| formula | space group | case | functional | remark | result |
|---|---|---|---|---|---|
| Rh(111) deposited on TiSi-terminated Ti5Si3(0001) | - | - | ML-r2SCAN+rVV10 | this method failed a lab check | interfacial cleavage energy 5.13 J/m^2 |
| Mg4Co7Hf6 | No. 229 | - | ML-r²SCAN | - | E_form -0.10 eV/atom |
| TbNiCu | No. 62 | (101) surface plane | ML-r²SCAN | - | E_vac − EF 2.92 eV |
| AgSbO3/PbTiO3 interface, coherently strained to (001)-oriented La0.5Y0.5ScO3 | - | - | an ML model of a dielectric-dependent hybrid + spin-orbit coupling | this method failed a lab check | VBM of AgSbO3 relative to PbTiO3 -0.48 eV |
| La2CoZn4 | P4/nmm | (111) surface | ML-r²SCAN | - | E_vac − EF 3.10 eV |
| CuCoPtS4 | No. 74 | - | ML-HSE06 | - | predicted energy band gap 1.24 eV |
| Co5Ir4Ge14 | P21/c | - | ML-r²SCAN | - | ħω_p 2.12 eV |
| TiCrRhPt | No. 119 | - | ML-r²SCAN | - | shear modulus μ 92 GPa |
| Sb(0001) deposited on BaO(110) | - | - | ML-r2SCAN+rVV10 with HSE06 band edges | - | electron barrier height 0.87 eV |
| Pr4Ti3O12 | P-1 | - | ML-HSE06 | 4f levels left out | predicted energy band gap 4.45 eV |
| V2O5·H2O | No. 1 | vanadium vacancy migration, ion charge: 2, path: the easiest | ML-r2SCAN+rVV10 on a learned potential's paths | - | migration energy barrier 1.87 eV |
| P-62m TaN(10-10) on P4/nmm AgLaOS(102) | - | - | ML-r2SCAN+rVV10 with HSE06 band edges | this method failed a lab check | electron barrier height 0.40 eV |
| amorphous Si15Sb11As11Te63 | - | - | ML-r2SCAN+D3 | a learned potential made the glass | ΔE_form 0.04 eV/atom |
| LiHgCl3 | No. 36 | - | ML-HSE06 | - | optical permittivity ε_opt 3.35 |
| Ba2UAs3 | No. 12 | - | ML-r²SCAN | - | effective mass of holes 2.94 m_e |
| MoTe2 | No. 160 | Ge_Te, Δμ at the growth limit of lowest defect ΔHf | ML-r2SCAN+rVV10 with HSE06 band edges | further charges may be stable | formation energy for EF in the middle of the band gap 1.45 eV |